This document contains no calculations or measurements, only machine-learned estimates of what each named method would give. Some random noise has been added.

Note on interstitial Cr placed at the Hf0.9Si0.1O1.45N0.36-on-SiGe(100) interface (remark: an idealized interface; a learned potential made the glass): segregation energy (best interface site versus semiconductor bulk, negative values favour pile-up) with estimated DFT-r2SCAN is -2.4 eV.
Note on the Te-on-Si substitution at the Si(110) face beneath a layer of ZrVSi (remark: an idealized interface): interfacial segregation energy with estimated DFT-r2SCAN is -1.9 eV.
In the estimated DFT-r2SCAN description of an interstitial Ta atom at the Si(100) face beneath a layer of Zn0.7Zr0.3O1.3 (remark: an idealized interface; a learned potential made the glass), the segregation energy (best interface site versus semiconductor bulk, negative values favour pile-up) is -1.1 eV.
The estimated DFT-r2SCAN value of the interfacial segregation energy for the N_Si substitutional defect at the Sc0.8Y0.2O1.5/Si(100) interface (remark: an idealized interface; a learned potential made the glass) is -1.5 eV.
Next is substitutional Se on the Si site at the interface of Si(110) with an overlayer of HfMo2 (relaxed from COD 1522747) (remark: an idealized interface), where estimated DFT-r2SCAN puts the segregation energy (best interface site versus semiconductor bulk, negative values favour pile-up) at -2.2 eV.
For the dopant segregation energy (best interface site relative to the semiconductor interior, negative if the interface is preferred) of vanadium at an interstitial site where Eu (bcc) meets SiGe(100) (remark: an idealized interface), estimated DFT-r2SCAN yields -2.83 eV.
Estimated segregation energy per atom (most stable interface position minus a position inside the semiconductor) for a single Cu interstitial at the buried interface of Hf-covered Si(100) (remark: an idealized interface) (estimated DFT-r2SCAN): about -1.8 eV.
The estimated DFT-r2SCAN number for the interface segregation energy (lowest-energy interface site minus semiconductor bulk site) of the EuSi2/Si(110) heterointerface hosting one F atom in an interstitial position (remark: an idealized interface) is -3.29 eV.
